Predictions of a model fitted to DFT for known or invented materials (not simulated directly)

Calculations on monoclinic Rh$_{18}$ZnGa$_{11}$Al$_{6}$ (space group Pm, monoclinic) with ML-DFT-r2SCAN yield a K$_{0}$ of 207 GPa.
Calculations on a single titanium impurity atom in hexagonal Ru (space group P6$_{3}$/mmc, hexagonal) with ML-DFT-r2SCAN yield an enthalpy of solution from the pure element of -1.1 eV.
Calculations on the (001) surface of Cu2ZnO3 (space group F222) (from the bulk band edges) with ML-DFT-HSE06 yield an ionization potential of 6.0 eV.
Calculations on amorphous Sr49Hf31Si20 oxide with ML-r2SCAN with HSE06's shift (remark: a learned potential made the glass; this method failed a lab check) yield an estimated E$_{g}$ (Tauc) of 5.5 eV.
Calculations on the (311) surface plane of orthorhombic Hg$_{3}$PtCu$_{2}$ (space group Pnma, orthorhombic) with ML-DFT-r2SCAN yield a work function φ of 4.4 eV.
Calculations on trigonal H$_{30}$Pb$_{17}$C$_{17}$Br$_{2}$O$_{2}$ (space group P312, trigonal) with ML-DFT-r2SCAN yield a G of 9 GPa.
Calculations on monoclinic V$_{2}$O$_{3}$(SeO$_{4}$)$_{2}$ (space group C2/m, monoclinic) with ML-DFT-r2SCAN (remark: without LO-TO splitting) yield a highest phonon wavenumber at q = 0 (without LO–TO splitting) of 1099 cm⁻¹.
With ML-r2SCAN+rVV10, we obtain for monoclinic Mg$_{6}$Zn$_{5}$Cd$_{4}$Se$_{9}$S$_{6}$ (space group C2/m, monoclinic) a K$_{0}$ of 61 GPa.
With ML-DFT-r2SCAN, we obtain for ZrZn on Ge(111) an interfacial energy σ of -0.1 J/m².
Calculations on monoclinic Cu$_{3}$ZnTe$_{4}$ (space group Cm, monoclinic) with ML-r2SCAN+rVV10 yield an estimated energy gap of 0.0 eV.
Calculations on orthorhombic Al$_{5}$Sb$_{2}$PTe$_{3}$ (space group Pmn2$_{1}$, orthorhombic) with ML-DFT-r2SCAN yield a high-frequency dielectric constant ε$_{∞}$ of 8.
With ML-r2SCAN+rVV10, we obtain for a GaN(10$\bar{1}$0) [P6$_{3}$mc]/BaSnO$_{3}$(100) [Pm$\bar{3}$m] stack (remark: this method failed a lab check) an interfacial work of separation of 2.1 J/m².
Calculations on a-Hf$_{0.55}$Zr$_{0.22}$Ta$_{0.13}$Si$_{0.1}$O$_{2.065}$ with ML-r2SCAN with HSE06's shift (remark: a learned potential made the glass; this method failed a lab check) yield an estimated E$_{g}$ (Tauc) of 5.1 eV.
With ML-r2SCAN+rVV10 with HSE06 band edges, we obtain for the NaInSe$_{2}$(01$\bar{1}$2) [R$\bar{3}$m]/Ca$_{2}$GeO$_{4}$(101) [Pnma] heterojunction a valence-band offset (film minus the substrate) of 0.8 eV.
With ML-r2SCAN+rVV10, we obtain for amorphous Sc70Al17Ti10Nb3 oxide (remark: a learned potential made the glass) a mass density ρ$_{m}$ of 3.8 g/cc.
Calculations on a Ni(110) [Fm$\bar{3}$m]/AuSn(0001) [P6$_{3}$/mmc] stack with ML-r2SCAN+rVV10 (remark: this method failed a lab check) yield an interfacial work of separation of 3.2 J/m².